Properties predicted by machine learning for possibly hypothetical materials (not simulated directly).

CuGaSe2(110) (I-42d)/ZrO2(100) (P42/nmc) by ML-r2SCAN+rVV10 with HSE06 band edges → conduction-band offset (film minus the substrate) -0.93 eV
MgF2(101) (P42/mnm)/Ba3Nb2O8(01-12) (R-3m), lattice match 2 by ML-r2SCAN+rVV10 with HSE06 band edges → conduction-band offset (film minus the substrate) 0.84 eV
Ge(110) (Fd-3m)/K2PtCl6(110) (Fm-3m) by ML-r2SCAN+rVV10 with HSE06 band edges → conduction-band offset (film minus the substrate) 0.07 eV
Rb2HgO2(001) (I4/mmm)/Al2O3(0001) (R-3c), lattice match 2 by ML-r2SCAN+rVV10 with HSE06 band edges → conduction-band offset (film minus the substrate) -4.00 eV
R-3m KErS2(10-14) on Cm ScAl3N4(010) [wurtzite (11-20)] by ML-r2SCAN+rVV10 with HSE06 band edges (remark: 4f levels left out) → conduction-band offset (film minus the substrate) -1.51 eV
Pnnm Bi2O2S(110) on Cmc21 HfGeTe4(010) by ML-r2SCAN+rVV10 with HSE06 band edges → conduction-band offset (film minus the substrate) -0.10 eV
BaTiO3(100) (P4mm)/AlF3(11-20) (R-3c) by ML-r2SCAN+rVV10 with HSE06 band edges → conduction-band offset (film minus the substrate) -2.91 eV
Y2O3(110) (Ia-3)/BaSnO3(110) (Pm-3m) by ML-r2SCAN+rVV10 with HSE06 band edges → conduction-band offset (film minus the substrate) 3.60 eV
Ca4Al6O13(100) (I-43m)/AgAlS2(110) (I-42d) by ML-r2SCAN+rVV10 with HSE06 band edges → conduction-band offset (film minus the substrate) 0.86 eV
Sr3As4(110) (Fdd2)/BaTiO3(110) (P4mm) by ML-r2SCAN+rVV10 with HSE06 band edges → conduction-band offset (film minus the substrate) 0.77 eV
SrF2(110) (Fm-3m)/Li2AgSb(110) (F-43m) by ML-r2SCAN+rVV10 with HSE06 band edges → conduction-band offset (film minus the substrate) 1.14 eV
Y2GeO5(10-1) (C2/c)/Sc2O2S(0001) (P63/mmc) by ML-r2SCAN+rVV10 with HSE06 band edges → conduction-band offset (film minus the substrate) 0.64 eV
Na3Sb(10-11) (P63/mmc)/CaZrO3(100) (Pnma) by ML-r2SCAN+rVV10 with HSE06 band edges → conduction-band offset (film minus the substrate) -1.23 eV
ZrS2(0001) (P-3m1)/ZnS(100) (F-43m) by ML-r2SCAN+rVV10 with HSE06 band edges → conduction-band offset (film minus the substrate) -2.59 eV
RbTmS2(10-14) (R-3m)/MgWO4(110) (P2/c) by ML-r2SCAN+rVV10 with HSE06 band edges (remark: 4f levels left out) → conduction-band offset (film minus the substrate) 1.30 eV
BaZrO3(100) (Pm-3m)/RbYS2(10-11) (R-3m) by ML-r2SCAN+rVV10 with HSE06 band edges → conduction-band offset (film minus the substrate) 0.64 eV